Within ML-r2SCAN with HSE06 band edges, Au on O's site in Ba2HfO4 [I4/mmm] (in the growth that favours it most) (remark: further charges may be stable) is found to have a defect formation enthalpy with the Fermi energy at midgap of 3.11 eV. Within an ML model of the study of a defect (r2SCAN+rVV10, against HSE06's band edges), a Cl atom occupying an O lattice site in CoO₂ [P-3m1, #164] (remark: further charges may be stable) is found to have a formation energy of the defect with the Fermi level at mid-gap, under growth conditions that favour it of 2.16 eV. A Ga antisite on the Cd site in AgCd₂GaS₄ [I-42m, #121] (at the chemical potential limit most favorable to the defect) was studied in ML-r2SCAN with HSE06 band edges (remark: further charges may be stable), where its defect formation enthalpy with the Fermi energy at midgap equals 0.00 eV. A N atom occupying an O lattice site in benitoite-type KMgP₃O₉ (at the chemical potential limit most favorable to the defect) was studied in ML-r2SCAN with HSE06 band edges (remark: further charges may be stable), where its defect formation enthalpy with the Fermi energy at midgap equals 0.98 eV.